Machine-learning estimates, not calculations

1. P4/mmm TiAl(001) on Pm-3m BaNbO3(100): ML-estimated r2SCAN+rVV10 ideal work of separation (W_sep) 4.18 J/m2
2. interface between Pt (111) and δ-MoN-structured MoN (10−10): ML-estimated r2SCAN+rVV10 (remark: this method has passed no lab check, and failed one on pairs that react) separation work 2.66 J/m2
3. P63/mmc MgMoN2(10-12) on F-43m TiPtGe(100): ML-estimated r2SCAN+rVV10 ideal work of separation (W_sep) 2.57 J/m2
4. orthorhombic Ag3AsS4 (010) on top of rhombohedral Th3N4 (0001): ML-estimated r2SCAN+rVV10 ideal work of separation (W_sep) 1 J/m2
5. rhombohedral Pt3Te4 (0001) on top of rutile IrO2 (101): ML-estimated r2SCAN+rVV10 ideal work of separation (W_sep) 0.84 J/m2
6. tetragonal FeGa3 (111) on top of hexagonal BeO (10-10): ML-estimated r2SCAN+rVV10 ideal work of separation (W_sep) 0.81 J/m2
7. CrB-type NiB (010) on top of tetragonal AuI (001): ML-estimated r2SCAN+rVV10 (remark: this method failed a lab check: work of separation) ideal work of separation (W_sep) 0.6 J/m2
8. hexagonal Mg (0001) on top of cubic ScPt3 (111): ML-estimated r2SCAN+rVV10 ideal work of separation (W_sep) 2.87 J/m2
9. fcc Pb (110) on top of monoclinic LuNbO4 (010): ML-estimated r2SCAN+rVV10 (remark: this method failed a lab check: work of separation) ideal work of separation (W_sep) 0.36 J/m2
10. fcc Pt (111) on top of pyrite-type PdSb2 (111): ML-estimated r2SCAN+rVV10 ideal work of separation (W_sep) 2.64 J/m2
11. Fm-3m Co(111) on Fm-3m NiO(100): ML-estimated r2SCAN+rVV10 (remark: this method failed a lab check: work of separation) ideal work of separation (W_sep) 1.17 J/m2
12. rhombohedral Ti8C5 (01-12) on top of cubic RbGeI3 (100): ML-estimated r2SCAN+rVV10 (remark: this method failed a lab check: work of separation) ideal work of separation (W_sep) 1.17 J/m2
13. I4/m Hf5Te4(110) on Pm-3m MgPd(111): ML-estimated r2SCAN+rVV10 ideal work of separation (W_sep) 1.64 J/m2
14. cubic CoGa (110) on top of orthorhombic CoGe2 (110): ML-estimated r2SCAN+rVV10 ideal work of separation (W_sep) 2.73 J/m2
15. monoclinic TiO (20-1) on top of cubic NiAl (110): ML-estimated r2SCAN+rVV10 ideal work of separation (W_sep) 2.41 J/m2
16. FeB-type ZrGe (010) on top of fcc Pd (111): ML-estimated r2SCAN+rVV10 ideal work of separation (W_sep) 4.03 J/m2
17. Au(111) on Ta2B(101) (CuAl2 structure): ML-estimated r2SCAN+rVV10 (remark: this method has passed no lab check, and failed one on pairs that react) separation work 3.52 J/m2
18. interface between Ag (001) and GeO2 (110) (rutile type): ML-estimated r2SCAN+rVV10 (remark: this method failed a lab check: a work of adhesion's change between two substrates) separation work 1.09 J/m2
19. trigonal Nd2O2Se (01-11) on top of scheelite-type CaZnF4 (101): ML-estimated r2SCAN+rVV10 ideal work of separation (W_sep) 1.22 J/m2
20. Cu3Au-type PaIr3 (111) on top of foordite SnNb2O6 (100): ML-estimated r2SCAN+rVV10 (remark: this method failed a lab check: work of separation) ideal work of separation (W_sep) 2.24 J/m2
21. interface between La (111) and scheelite-structured LiYF4 (101): ML-estimated r2SCAN+rVV10 (remark: this method failed a lab check: a work of adhesion's change between two substrates) separation work 0.68 J/m2
22. cubic Nb3Al2C (100) on top of bcc Li (100): ML-estimated r2SCAN+rVV10 ideal work of separation (W_sep) 2.23 J/m2
23. hexagonal Pt2B (0001) on top of rhombohedral CaCO3 (10-11): ML-estimated r2SCAN+rVV10 (remark: this method failed a lab check: work of separation) ideal work of separation (W_sep) 0.6 J/m2
24. orthorhombic NiGe (101) on top of orthorhombic Ni2Ge (100): ML-estimated r2SCAN+rVV10 ideal work of separation (W_sep) 3 J/m2
25. tetragonal Pt3Ge (211) on top of cubic TiRu (100): ML-estimated r2SCAN+rVV10 ideal work of separation (W_sep) 5.17 J/m2
26. hexagonal NbAu2 (10-10) on top of monoclinic BiVO4 (110): ML-estimated r2SCAN+rVV10 (remark: this method failed a lab check: work of separation) ideal work of separation (W_sep) 3.09 J/m2
27. hexagonal KSnAs (10-10) on top of trigonal CaMg2As2 (10-11): ML-estimated r2SCAN+rVV10 ideal work of separation (W_sep) 0.73 J/m2
28. tetragonal Ba2PbO4 (112) on top of orthorhombic Ba3P4 (010): ML-estimated r2SCAN+rVV10 ideal work of separation (W_sep) 1.35 J/m2
29. Sr(001) on TaN(10−11) (ε-TaN structure): ML-estimated r2SCAN+rVV10 (remark: this method has passed no lab check, and failed one on pairs that react) separation work 1.93 J/m2
30. Fm-3m Al(111) on Cmcm NiB(010): ML-estimated r2SCAN+rVV10 ideal work of separation (W_sep) 2.59 J/m2
31. cubic Fe3O4 (110) on top of spinel Mg2GeO4 (110): ML-estimated r2SCAN+rVV10 (remark: this method failed a lab check: work of separation) ideal work of separation (W_sep) 2.77 J/m2
32. anti-ThCr2Si2-type Gd2BiO2 (101) on top of monoclinic Nb2Se3 (10-1): ML-estimated r2SCAN+rVV10 ideal work of separation (W_sep) 0.88 J/m2